Surrogate-model predictions

- film of cubic ZrRu(100) on cubic NaBr(110): ML-r2SCAN+rVV10 (remark: this method failed a lab check: work of separation) ideal work of separation 0.84 J/m²
- film of tetragonal CsN3(101) on orthorhombic AlInN2(110) [wurtzite (10-10)]: ML-r2SCAN+rVV10 ideal work of separation 0.82 J/m²
- film of monoclinic CoGe(001) on fluorite ThO2(111): ML-r2SCAN+rVV10 (remark: this method failed a lab check: work of separation) ideal work of separation 1.61 J/m²
- film of cubic SrPd2(100) on L10 NbIr(110): ML-r2SCAN+rVV10 ideal work of separation 3.53 J/m²
- film of hcp Os(10-11) on hexagonal CdS(11-20): ML-r2SCAN+rVV10 (remark: this method failed a lab check: work of separation) ideal work of separation 2.19 J/m²
- film of cubic Ag2O(100) on cubic PbS(100): ML-r2SCAN+rVV10 ideal work of separation 1.35 J/m²
- film of monoclinic Ta2O5(100) on hexagonal AlN(11-20): ML-r2SCAN+rVV10 ideal work of separation 2.77 J/m²
- film of perovskite CaSnO3(100) on cubic LiBr(100): ML-r2SCAN+rVV10 ideal work of separation 0.62 J/m²
- film of cubic SrTiO3(110) on mullite-type Bi2Al4O9(100): ML-r2SCAN+rVV10 ideal work of separation 0.36 J/m²
- Fm-3m Pd(110) on I-42d AgAlTe2(110): ML-r2SCAN+rVV10 (remark: this method failed a lab check: work of separation) ideal work of separation 2.44 J/m²
- film of tetragonal CoSn2(110) on tetragonal Sr3Ti2O7(001): ML-r2SCAN+rVV10 (remark: this method failed a lab check: work of separation) ideal work of separation 0.82 J/m²
- Cmcm YSi(001) on Cmcm YGe(010): ML-r2SCAN+rVV10 ideal work of separation 1.8 J/m²